Read every value below as a machine-learned estimate of what the stated method would give, not as a calculation or measurement. Some random noise has been added.

[surrogate DFT (r2SCAN)] The dopant segregation energy for an extra Au atom between lattice sites sitting between the ScAg (relaxed from COD 1509537) film and the Si (110) surface (remark: an idealized interface) is about -2.82 eV.
System: the defect in diamond-cubic Ge made by adding Cl at an interstitial site to a monovacancy with two Si substituted in its first shell; functional: surrogate hybrid DFT (HSE06); trap binding energy (last interstitial only, all species neutral, positive if trapped): about 2.9 eV.
In the case of the N interstitial trapped by a single C4V defect in Ge, the interstitial binding energy (relative to the existing neutral cluster and a distant neutral interstitial, positive if bound) from surrogate hybrid DFT (HSE06) is 3.25 eV.
When a pair made of the Nb interstitial and Co at the Ti position (Nb(i)–Co(Ti)) in anatase (TiO2) is treated with surrogate hybrid DFT (HSE06), the pairing energy (neutral defects, > 0 is attractive) is 4.5 eV.
Result for a single Ta interstitial placed at the Sb (arsenic type)-on-Ge (110) interface (remark: an idealized interface), surrogate DFT (r2SCAN) level, energy of segregation (dopant at the optimal interface site minus dopant in the semiconductor): about -2.0 eV.
Using surrogate DFT (r2SCAN), we find that the segregation energy per atom (most stable interface position minus a position inside the semiconductor) for the Te_Ge substitutional defect where Cr3Ge meets Ge (111) (remark: an idealized interface) is -2.01 eV.
In the case of a layer of Cu (111) on a substrate of rutile-type IrO2 (101) with 6.1 atoms/nm² of Cl sandwiched between them (remark: this method has passed no lab check, and failed one on pairs that react), the relaxed work of separation (cost per unit area of detaching the film, with the impurity on the more favourable face) from surrogate r2SCAN+rVV10 is 1.0 J/m².
For a system consisting of Cd on Si's site next to Sn on Si's site in diamond cubic Si (Fd-3m), the surrogate hybrid DFT (HSE06) binding energy (positive if they attract) (between neutral defects) is 0.2 eV.
When an overlayer of Ir (111) on V-terminated aluminium diboride-type VB2 (0001) with B at 9.3 atoms per nm² at the buried interface (remark: not checked against measurements) is treated with surrogate DFT (r2SCAN), the relaxed work of adhesion is 4.44 J/m².
We consider the Ag (111)/B-type pentoxide-type Nb2O5 (111) stack with H impurities at 6.9e14 cm⁻² between the layers (remark: not checked against measurements), for which the surrogate DFT (r2SCAN) relaxed work of separation (impurity left on the energetically preferred surface) is about 0.49 J/m².
Method: surrogate DFT (r2SCAN); property: relaxed film-substrate work of separation; structure: Pd (001) deposited over H at 4.9 atoms per nm² on O-terminated delafossite-type PtCoO2 (0001) (remark: not checked against measurements); value: 0.80 J/m².
The binding energy (positive if they attract) (between neutral defects) obtained with surrogate hybrid DFT (HSE06) for interstitial Ti adjacent to Sb substituting for C (Ti(i)–Sb(C)) in 4H-SiC is 0.58 eV.
Within the surrogate hybrid DFT (HSE06) approximation, the interstitial-to-cluster binding energy for the defect in diamond cubic Si (Fd-3m, no. 227) made by adding Sc at an interstitial site to the vacancy-dopant cluster Ga2V (remark: all defects neutral) takes the value 2.45 eV.
At the surrogate DFT (r2SCAN) level, the work of separation (relaxed, with the impurity staying on whichever surface gives the lower energy) for Ru (0001) on CrB-type TaB (111) with S at 0.70 monolayer coverage between them (remark: not checked against measurements) is 1.54 J/m².
The short answer is that the surrogate DFT (r2SCAN) interfacial dopant segregation energy for one Zr atom in an interstitial position at the buried interface of Ni2Si-covered Ge (110) (remark: an idealized interface) is about -2.43 eV.
The surrogate r2SCAN+rVV10 result for the work of separation after relaxation of an overlayer of Al (111) on calcium hexaboride-type LaB6 (111) with F impurities at 9.0e14 cm⁻² at the buried interface (remark: this method has passed no lab check, and failed one on pairs that react) is 0.5 J/m².
Based on surrogate hybrid DFT (HSE06), the binding energy (neutral pair from neutral constituents, energy cost of separating the pair) for Ba on Ga's site next to Br on As's site in zinc-blende GaAs (F-43m) is estimated at about 2.48 eV.
Based on surrogate DFT (r2SCAN), the solute segregation energy (energy with the dopant at its preferred interface site less that with it in the semiconductor) for one F atom in an interstitial position at the boundary between Si (110) and a film of YC2 (remark: an idealized interface) is estimated at -2.2 eV.
